Approximate values: calculated results with some random noise added.

The segregation energy per defect obtained with approximate LDA (VASP, on a learned potential's structure, mesh ang: 32) for a Σ3(111) grain boundary in Rh with Cl in hole 1 is -1.7 eV.
The segregation energy per defect that approximate r2SCAN (Ansatz, grain ang: 14, mesh ang: 32, relaxed ang: 9) assigns to a Σ3(111) twin boundary in cobalt with nitrogen replacing the host atom at the small-volume site in a 4-fold supercell is about 0.97 eV.
Checked the approximate HSE06 (Ansatz, on a learned potential's structure, coarse mesh) segregation energy per defect for a Σ27(115) grain boundary in Cu with O in hole 1 and got -0.8 eV.
According to approximate r2SCAN (VASP, on a learned potential's structure, mesh ang: 48), the segregation energy per defect for a Σ17(530) Cu grain boundary doped interstitially with O at position 1 equals -1.32 eV.
This section concerns the Mo Σ5(310) GB with two S interstitials (sites 1 and 3), whose segregation energy per defect in approximate r2SCAN (VASP, on a learned potential's structure, cutoff ev: 450, mesh ang: 32, semicore: True) is about -2.47 eV.
System: the C-segregated Σ5(310) GB of Mo (2-fold cell, interstitial position 3); functional: approximate r2SCAN; segregation energy per defect: -2.50 eV.
We report the approximate r2SCAN (VASP, on a learned potential's structure, cutoff ev: 450, mesh ang: 32, semicore: True) segregation energy per defect for a Σ19(331) grain boundary in Rh with S in hole 1 and N for its roomy atom as about -0.90 eV.
The approximate r2SCAN (Ansatz, on a learned potential's structure, grain ang: 15, mesh ang: 32, relaxed ang: 10) functional places the segregation energy per defect for a Σ3(111) grain boundary in W (structure 2) with a vacancy at the compressed site at about -4.4 eV.
System: a Σ11(113) grain boundary in Cu with C in hole 1 and C for its roomy atom and S for its tight atom, in a 5-fold cell; functional: approximate r2SCAN (VASP, on a learned potential's structure, coarse mesh); segregation energy per defect: -0.61 eV.
For a (11-24) grain boundary in ruthenium with carbon occupying interstitial position 3, we find the approximate r2SCAN (Ansatz, on a learned potential's structure, mesh ang: 32) segregation energy per defect to be -0.26 eV.
If you need the segregation energy per defect for a (11-24) grain boundary in ruthenium with sulfur occupying interstitial position 2, approximate r2SCAN (VASP, on a learned potential's structure, cutoff ev: 450, mesh ang: 32, semicore: True) gives -2.3 eV.
Note that the approximate r2SCAN segregation energy per defect for a (10-15) ruthenium grain boundary decorated with an interstitial S atom in void 3 and a substitutional C atom on the dilated lattice site is -1.78 eV.
The approximate r2SCAN (Ansatz, on a learned potential's structure, mesh ang: 32) segregation energy per defect for a Σ5(310) grain boundary in Mo with its tight atom taken out, in a 2-fold cell is about -1.3 eV.
